* SnCdNa2S4(101) surface in I-42m: ML-r2SCAN+rVV10 surface energy per unit area 0.46 J m-2
* Hf3SbAs2(0001) surface in P6_3/mmc: ML-r2SCAN r²SCAN adsorption energy of NH3 -1.50 eV
* Sc3ZnN in Cmmm: ML-r2SCAN free-carrier plasma frequency 1.45 eV
* CdHgTeS in R3m, gallium substituting for cadmium (Ga(Cd)): ML-HSE06 (remark: further charges may be stable) (0/−1) defect level above the top of the valence band 0.64 eV
* CsCuCl2F in Fmmm: ML-HSE06 predicted VBM–CBM gap 2.87 eV
* C12H8FeN10(001) surface in C2/m, from the bulk band edges: ML-r2SCAN+rVV10 valence band maximum below the vacuum level 4.66 eV
* Sn2BiLa12KO24(02-21) surface in R3: ML-r2SCAN surface energy per unit area 0.90 J m-2
* La2MnPtO6 in R-3: ML-r2SCAN+U effective mass of a hole (m*h) 1.73 m_0
* WYN2 in C2/m: ML-r2SCAN, quasi-harmonic to first order mean linear thermal expansion coefficient at 300 K from r2SCAN 6.2 10⁻⁶/K
* R-3 NiTiO3(0001) on Pnma Sr2Si(001): ML-r2SCAN+rVV10 with HSE06 band edges band offset VBM(NiTiO3) − VBM(Sr2Si) -3.25 eV
* (TiO2)0.622(WO3)0.267(In2O3)0.111 glass: ML-r2SCAN+rVV10 (remark: a learned potential made the glass) density 5.26 g/cc
* Bi7SnK7S7O37 in I-4: ML-r2SCAN static dielectric constant 24.2
* MnMg4Se5 in I-4: ML-r2SCAN+rVV10, with HSE06's ε∞ static dielectric constant 6.7
* MgZr2Si2(211) surface in P4/mbm: ML-r2SCAN work function 3.93 eV
* SrCaEuCO6 in P21, temperature: 300: ML-r2SCAN lattice contribution to the thermal conductivity at 300 K (directional average, single isotope per element, r2SCAN + BTE) 1.58 W/mK
* VPd2 on top of InGaP2(001): ML-r2SCAN with HSE06 band edges (remark: this method failed a lab check) Schottky barrier height for electrons 0.85 eV
* amorphous SiO2/HfO2 with an oxide layer of Sm, at 3.6×10¹⁴ cations/cm²: ML-r2SCAN (remark: a learned potential made the glass; this method failed a lab check; the HfO2 is largely crystalline) ΔVT -0.492 V
* β-Al0.25Ga1.75O3/β-Al1.25In0.25Ga0.5O3 on β-Al1.5Ga0.5O3(001): an ML model of a dielectric-dependent hybrid + SOC (remark: this method failed a lab check) band offset CBM(β-Al1.25In0.25Ga0.5O3) − CBM(β-Al0.25Ga1.75O3) 0.44 eV
* 2L-SiAs2S6: ML-r2SCAN+rVV10 (remark: this method failed a lab check) work of separation 0.258 J m-2
* Li3SbO3 in I-43m, oxygen vacancy (V(O)): ML-HSE06 (remark: further charges may be stable) (+1/0) defect level above the top of the valence band 1.87 eV
* BeGeN2 in I-4m2: ML-r2SCAN (remark: without LO-TO splitting) maximum zone-center phonon frequency (no LO-TO splitting) 860 1/cm
* Y3PTe3(001) surface in P2_1/m: ML-r2SCAN Ead of H using r²SCAN 0.63 eV
* AgLaBaSSe2 in Cmcm: ML-HSE06 ε_inf 5.93
* a-Ta0.6Sm0.4O2.1 in contact with AlGaAs2: ML-r2SCAN with hybrid band edges (remark: a learned potential made the glass; this method failed a lab check; 4f levels left out) conduction band discontinuity (Ta0.6Sm0.4O2.1 minus AlGaAs2) 0.85 eV